ML-HSE06 predicts that the SrCa₃Se₄(021) surface (space group Cmmm, #65) (from the bulk band edges) has a conduction band minimum below the vacuum level of 2.21 eV.
ML-r²SCAN+rVV10 gives the BaK₂SnTeSe₃(-111) surface (space group P1, #1) (from the bulk band edges) a conduction band minimum below the vacuum level of 2.42 eV.
ML-HSE06 gives the Cs₂SbF₅(010) surface (space group Cmcm, #63) (from the bulk band edges) a conduction band minimum below the vacuum level of 0.70 eV.
ML-r²SCAN predicts that the Sr₂LuWO₆(001) surface (space group I4/m, #87) (from the bulk band edges) has a conduction band minimum below the vacuum level of 1.66 eV.
ML-r²SCAN predicts that the (105) surface of Sr3Gd2O5S (space group P4/mmm) (from the bulk band edges) has a conduction band minimum below the vacuum level of 0.27 eV.
ML-r²SCAN+rVV10 gives the Ag₂ZnSnSeS₃(11-2) surface (space group Cm, #8) (from the bulk band edges) a conduction band minimum below the vacuum level of 5.29 eV.
ML-r²SCAN+U predicts that the CoVO₄(010) surface (space group C2/m, #12) (from the bulk band edges) has a conduction band minimum below the vacuum level of 5.45 eV.
ML-HSE06 predicts that the MgMnO₃(001) surface (space group Pnma, #62) (from the bulk band edges) has a conduction band minimum below the vacuum level of 4.95 eV.